Calculated results with some random noise added

HfO2 [Pca21], +4 state of interstitially diffusing Ti, polar orthorhombic; approximate HSE06; energy barrier for diffusion (excluding formation) (along [0 0 1]) 2.69 eV
YOF [R-3m], interstitially diffusing Pt with charge 0, rhombohedral; approximate HSE06; migration enthalpy (within the (0 0 1) plane) 1.67 eV
BAs [F-43m], substitutional Ge on the B sublattice diffusing with a B vacancy carrying total charge -2, zinc-blende; approximate r2SCAN; energy barrier for diffusion (excluding formation) (in all three dimensions) 3.56 eV
rock-salt TiN, Ti-site Co with an adjacent Ti vacancy; approximate r2SCAN (remark: The lowest form has the vacancy as far from the guest as the definition allows, so they may repel, and be kept together only by the definition); long-range migration barrier (in all three dimensions) 3.09 eV
ZnS, +1 state of Au in interstitial configuration, zinc-blende; approximate HSE06; kinetic barrier to long-range diffusion (in all three dimensions) 1.05 eV
WSe2 [P63/mmc], S_Se-V_Se pair carrying total charge 0, bulk 2H; approximate r2SCAN; energy barrier for diffusion (excluding formation) (within the (0 0 1) plane) 3.52 eV
Si [Fd-3m], migration of interstitial Fe, diamond-cubic, charge 0, unpaired electrons: 2; approximate HSE06; activation energy for migration (in all three dimensions) 0.64 eV
Hf0.5Zr0.5O2 in hafnia's polar orthorhombic form, with Hf and Zr in alternate (001) planes, interstitial Pt atoms with charge 0; approximate HSE06; migration barrier (along [1 0 0]) 0.77 eV
zinc-blende GaSb, Ca substituting Ga and migrating via a Ga vacancy in the -4 charge state; approximate HSE06 (remark: The guest and the vacancy have formal charges of one sign, so they may repel, and be kept together only by the definition); hopping barrier for long-range diffusion (in all three dimensions) 2.31 eV
MgO [Fm-3m], diffusing As interstitials in charge state +3, rock-salt; approximate r2SCAN; migration barrier (in all three dimensions) 2.44 eV
bulk hexagonal BN, F_N-V_N pair carrying total charge +3; approximate r2SCAN (remark: r2SCAN's barrier changed by -0.39 eV from the smaller supercell to the larger, so it may not be converged in the cell's size; The guest and the vacancy have formal charges of one sign, so they may repel, and be kept together only by the definition; At the highest saddle the closed shell isn't the lowest electronic state); migration barrier (in all three dimensions) 4.16 eV
zinc-blende ZnTe, Al_Zn-V_Zn pair carrying total charge -1; approximate HSE06; energy barrier for diffusion (excluding formation) (in all three dimensions) 1.55 eV